W2NbY5O16 (Pna21)
functional: ML-DFT-r2SCAN
predicted band gap: 3.50 eV

RuSc2GeSi (C2/m)
functional: ML-DFT-r2SCAN
predicted band gap: 0.00 eV

Co10YCeB2C2 (P21)
functional: ML-DFT-r2SCAN
predicted band gap: 0.00 eV

Tl2Ge2Se5 (R3)
functional: ML-r2SCAN+rVV10
predicted band gap: 1.61 eV

Rh2FeMn3P3 (Amm2)
functional: ML-DFT-r2SCAN
predicted band gap: 0.00 eV

RuP (ruthenium monophosphide) (P-1)
functional: ML-DFT-r2SCAN
predicted band gap: 0.00 eV

ErPdAs (F-43m)
functional: ML-r2SCAN+rVV10
remark: 4f levels left out
predicted band gap: 0.13 eV

Mo5Cu7 (Cmmm)
functional: ML-DFT-r2SCAN
predicted band gap: 0.00 eV

LiKSeS (I212121)
functional: ML-DFT-r2SCAN
predicted band gap: 1.40 eV

PdGaSc2 (Amm2)
functional: ML-DFT-r2SCAN
predicted band gap: 0.00 eV

Cu3TeSeCl2 (P2/m)
functional: ML-r2SCAN+D4
predicted band gap: 0.00 eV

Cu13Ca7 (Cmcm)
functional: ML-DFT-r2SCAN
predicted band gap: 0.00 eV

La3Lu3Ga2Si2 (P-31m)
functional: ML-r2SCAN+rVV10
predicted band gap: 0.00 eV

Pt3Mg2Y3 (P63/mcm)
functional: ML-DFT-r2SCAN
predicted band gap: 0.00 eV

Ga2AlNi4Y (R-3m)
functional: ML-DFT-r2SCAN
predicted band gap: 0.00 eV

Ir7Mn2Ti6Zr3 (P4/mmm)
functional: ML-DFT-r2SCAN
predicted band gap: 0.00 eV

NiNaSi2As3 (P63/m)
functional: ML-r2SCAN+rVV10
predicted band gap: 0.71 eV

Y7Np2MnGe8 (Cmcm)
functional: ML-DFT-r2SCAN
predicted band gap: 0.00 eV

Pt8LaCa3 (R3m)
functional: ML-DFT-r2SCAN
predicted band gap: 0.00 eV

IrPd3 (P21)
functional: ML-DFT-r2SCAN
predicted band gap: 0.00 eV

AuGe4 (P21/c)
functional: ML-DFT-r2SCAN
predicted band gap: 0.00 eV

Ni4ZnAg (P4/mmm)
functional: ML-DFT-r2SCAN
predicted band gap: 0.00 eV

Bi4CoMn7Br4 (P-3m1)
functional: ML-DFT-r2SCAN
predicted band gap: 0.00 eV

CdCoBr4 (C2/m)
functional: ML-r2SCAN+U+rVV10
predicted band gap: 2.69 eV